These calculated values have been blurred a little, so none is exact

1. bixbyite diindium trioxide, C-H pair (C_O–H_i): approximate HSE06 (remark: the host may rearrange around C_O–H_i(+3)) binding energy of the complex (positive means attraction) for C_O^•• + H_i^• ⇌ (C_O–H_i)^••• 0.35 eV
2. B1 magnesium monoxide, N-Sc pair (N_O–Sc_Mg): approximate HSE06 binding energy of the complex (positive means attraction) for N_O^× + Sc_Mg^• ⇌ (N_O–Sc_Mg)^• -0.11 eV
3. α-aluminum(III) oxide in #167, F-Zn pair (F_O–Zn_Al): approximate HSE06 (0/−2) thermodynamic transition level above the valence band edge 7.25 eV
4. tetragonal tin(II) oxide, Y-H pair (Y_Sn–H_i): approximate HSE06 binding energy of the complex (positive means attraction) for Y_Sn^• + H_i^• + 2 e⁻ ⇌ (Y_Sn–H_i)^× 1.57 eV
5. hafnon (hafnium(IV) silicate), Al-vacancy pair (Al_Si–V_O): approximate HSE06 (−2/−3) thermodynamic transition level above the valence band edge 6.96 eV
6. ZB gallium monoarsenide, O-O pair (O_As–O_As): approximate HSE06 (remark: the host may rearrange around O_As–O_As(0)) binding energy of the complex (positive means attraction) for E_F = E_v + E_g/2 0.59 eV
7. 4H-carborundum, C-N pair (C_Si–N_i): approximate HSE06 (remark: C_Si–N_i(0) can rearrange into a lower defect; C_Si–N_i(-1) can rearrange into a lower defect; C_Si–N_i can rearrange into a lower defect) (0/−1) thermodynamic transition level above the valence band edge 1.89 eV
8. monoclinic hafnium(IV) oxide, Y-Y pair (Y_Hf–Y_Hf): approximate HSE06 binding energy of the complex (positive means attraction) for Y_Hf^× + Y_Hf^× ⇌ (Y_Hf–Y_Hf)^× 0.21 eV
9. rutile tin(IV) oxide, Nb-vacancy pair (Nb_Sn–V_O): approximate HSE06 binding energy of the complex (positive means attraction) for Nb_Sn^• + V_O^× ⇌ (Nb_Sn–V_O)^• -0.52 eV
10. rutile GeO2 in P42/mnm, N on O's site next to N on O's site: approximate HSE06 (+2/0) thermodynamic transition level above the valence band edge 1.15 eV
11. diamond cubic elemental silicon, N-Zn pair (N_Si–Zn_Si): approximate HSE06 binding energy of the complex (positive means attraction) for neutral pair from neutral constituents 1.9 eV
12. indium gallium zinc oxide (InGaZnO4) in #10, W-Zn pair (W_In–Zn_Ga), ordered alloy structure: approximate HSE06 binding energy of the complex (positive means attraction) for W_In^•• + Zn_Ga′ ⇌ (W_In–Zn_Ga)^• 0.49 eV
13. lanthanum aluminium oxide (LaAlO3) in #167, C hopping between interstitial positions, rhombohedral, +4 charge state: approximate HSE06 barrier to migration along the (0 0 1) plane 1.9 eV
14. β-gallium sesquioxide in #12, F-H pair (F_O–H_i): approximate HSE06 binding energy of the complex (positive means attraction) for neutral pair from neutral constituents 0.33 eV
15. zincite (zinc monoxide), Ga-In pair (Ga_Zn–In_Zn): approximate HSE06 binding energy of the complex (positive means attraction) for neutral pair from neutral constituents -0.3 eV
16. hexagonal La2O3 in P-3m1, Si on La's site next to Sr on La's site: approximate HSE06 (remark: the host may rearrange around Si_La–Sr_La(+2)) (+2/+1) thermodynamic transition level above the valence band edge 0.05 eV
17. cubic Sc2O3 in Ia-3, N on O's site next to Si on Sc's site: approximate HSE06 binding energy of the complex (positive means attraction) for N_O^•••• + Si_Sc^• ⇌ (N_O–Si_Sc)^••••• 0.43 eV
18. m-zirconium(IV) oxide, F-N pair (F_O–N_O): approximate HSE06 (remark: F_O–N_O(+6) may not be converged) binding energy of the complex (positive means attraction) for F_O^• + N_O^••••• ⇌ (F_O–N_O)^•••••• -0.17 eV
19. 2H-aluminium nitride, Hf-Hf pair (Hf_Al–Hf_Al): approximate HSE06 binding energy of the complex (positive means attraction) for Hf_Al′ + Hf_Al′ ⇌ (Hf_Al–Hf_Al)′′ 1.52 eV
20. trisilicon tetranitride (Si3N4) in #176, O hopping between interstitial positions, β-phase, neutral: approximate r2SCAN migration energy barrier along the [0 0 1] direction 1.73 eV
21. HfZrO4 in Pc, C on O's site next to Sr on Hf's site, an ordered alloy: approximate HSE06 (−1/−2) thermodynamic transition level below the conduction band edge 2.32 eV
22. zinc-blende SiGe, C-Sb pair (C_Si–Sb_Si), ordered alloy structure: approximate HSE06 (remark: C_Si–Sb_Si(+1) can rearrange into a lower defect; C_Si(0) can rearrange into a lower defect) binding energy of the complex (positive means attraction) for C_Si^× + Sb_Si^• ⇌ (C_Si–Sb_Si)^• -0.01 eV
23. boron nitride (BN) in #216, C-vacancy pair (C_B–V_B): approximate HSE06 binding energy of the complex (positive means attraction) for neutral pair from neutral constituents 4.35 eV
24. Cu in Fm-3m, W migration by the vacancy mechanism, fcc, on Cu's site, paired with a vacancy of Cu: approximate r2SCAN migration barrier for 3D percolation 0.93 eV
25. Si2N2O in Cmc21, H migration by the interstitial mechanism, orthorhombic, charge -1: approximate r2SCAN migration energy barrier along the [0 1 0] direction 0.98 eV
26. quartz (silicon(IV) oxide) in #154, Si-site Ga (Ga_Si): approximate HSE06 (0/−1) thermodynamic transition level above the valence band edge 1.16 eV
27. cubic yttrium sesquioxide, Ge-Ge pair (Ge_Y–Ge_Y): approximate HSE06 binding energy of the complex (positive means attraction) for Ge_Y′ + Ge_Y^• ⇌ (Ge_Y–Ge_Y)^× 1.2 eV
28. gallium monophosphide (GaP) in #216, Br hopping between interstitial positions, zinc-blende, +1 charge state: approximate HSE06 migration barrier for 3D percolation 1.1 eV
29. alpha-gallium mononitride, F-S pair (F_N–S_N): approximate HSE06 binding energy of the complex (positive means attraction) for F_N^•• + S_N^• ⇌ (F_N–S_N)^••• -0.8 eV
30. boron monoarsenide (BAs) in #216, Sn hopping between interstitial positions, zinc-blende, neutral: approximate r2SCAN migration barrier for 3D percolation 2.61 eV
31. yttrium oxide fluoride (YOF) in #166, vacancy-assisted diffusion of substitutional Sn on Y sites, rhombohedral, -2 charge state: approximate r2SCAN barrier to migration along the (0 0 1) plane 3.4 eV
32. calcium difluoride (CaF2) in #225, vacancy-assisted diffusion of substitutional Na on Ca sites, fluorite-type, -3 charge state: approximate r2SCAN (remark: The guest and the vacancy have formal charges of one sign, so they may repel, and be kept together only by the definition) migration barrier for 3D percolation 1.88 eV